ML estimates for real and hypothetical materials:

| formula | theory | remark | result |
|---|---|---|---|
| a-Se-S-Ge (17 at.% S and 15 at.% Ge, balance Se) | ML-r2SCAN+D3 | a learned potential made the glass | estimated band gap excluding tail states 1.8 eV |
| Hg0.625Mg0.375S/GaAs0.4375P0.5625 on GaSb(001) | ML-HSE06 + SOC | this method failed a lab check | conduction band discontinuity ΔEc (positive if higher in GaAs0.4375P0.5625) 0.4 eV |